Source of all values: a machine-learned model estimating the named method's output, not calculations or measurements. Some random noise has been added.

The total binding energy for the vacancy-centred Bi3SV cluster in germanium (remark: all defects neutral), according to ML-HSE06, is 6.9 eV.
In the case of In on the Si sublattice sitting between the ScGe film and the Si(001) surface (remark: an idealized interface), the best-site segregation energy from ML-r2SCAN is -1.3 eV.
The table lists the ML-HSE06 association energy (energy released on pairing, with all species neutral) for SiGe, ordered as zinc blende (the real alloy is random) with an interstitial N atom sitting right next to the Ni_i defect as about 1.4 eV.
The predicted segregation energy (final minus initial energy as the dopant leaves the semiconductor interior for the best interface site) for one Zn atom in place of a host Si atom sitting between the amorphous ZrO1.71N0.19 film and the SiGe3(001) surface (remark: an idealized interface; a learned potential made the glass), using ML-r2SCAN, is -1.20 eV.
The relaxed work of separation (impurity left on the energetically preferred surface) for In(101)/HfN(001) (rock salt structure) with Mn at 0.42 monolayer coverage between film and substrate (remark: not checked against measurements), according to ML-r2SCAN, is 1.98 J/m2.
As for F occupying one O site adjacent to one Sc atom in place of a host Zr atom in Hf0.5Zr0.5O2 in hafnia's polar orthorhombic form, with Hf and Zr in alternate (001) planes, the complex binding energy (sum of the two neutral formation energies minus that of the neutral pair) with ML-HSE06 comes out at about 5.02 eV.
Applied to one vanadium atom in an interstitial position at the junction of PtAl2 and Si(110) (remark: an idealized interface), ML-r2SCAN gives the segregation energy per dopant atom as -2.90 eV.
Checked the ML-HSE06 binding energy for the W_i defect directly beside Al at an interstitial site in LaAlO3 (R-3c) (remark: all defects neutral) and got 1.3 eV.
With the ML-HSE06 functional, the defect-pair binding energy (all species neutral, positive for attraction) for the nearest-neighbour configuration of one O atom in an interstitial position and the W interstitial in zinc-blende AlAs works out to 1.0 eV.
For a system consisting of a layer of Pt(111) on a substrate of α-cristobalite-type SiO2(101) with F impurities at 4.9e14 cm⁻² sandwiched between them (remark: this method failed a lab check: a work of adhesion's change between two substrates), the ML-r2SCAN+rVV10 relaxed separation work is 0.8 J/m².
Method: ML-HSE06; property: neutral-pair binding energy (positive when the pair is more stable than its separate neutral parts); structure: monoclinic HfO2 containing one Zr atom in an interstitial position and an interstitial Ag atom as nearest neighbours; value: -0.1 eV.
ML-r2SCAN | the NiSi/Ge(111) heterointerface hosting one Na atom in an interstitial position (remark: an idealized interface) | interfacial dopant segregation energy | -1.2 eV
For a pair of adjacent defects in SiGe, ordered as zinc blende (the real alloy is random) comprising the S_i defect and the Fe-on-Ge substitution, we find the ML-HSE06 defect binding energy (pair and separate parts all uncharged, positive means bound) to be 0.7 eV.
For the relaxed separation energy per unit area of the Ag(111)-on-ZrO2(001) (tetragonal zirconia structure) interface carrying 5.4 atoms/nm² of N (remark: this method failed a lab check: a work of adhesion's change between two substrates), ML-r2SCAN+rVV10 yields 0.4 J/m².
In this work, the pair dissociation energy (energy needed to split the neutral pair into isolated neutral defects) for the 1NN complex of N occupying one Ge site with the Ga-on-Si substitution in SiGe at the ML-HSE06 level is about 1.7 eV.
Here the relaxed interfacial work of separation for the Ta(110)/MoSi2(001) (molybdenum disilicide structure) interface with F impurities at 9.8e14 cm⁻² (remark: this method has passed no lab check, and failed one on pairs that react) is given by ML-r2SCAN+rVV10 as 0.51 J/m².
As for the nearest-neighbour configuration of one H atom in an interstitial position and C on the Al sublattice in AlAs, the neutral-state binding energy with ML-HSE06 comes out at 2.1 eV.
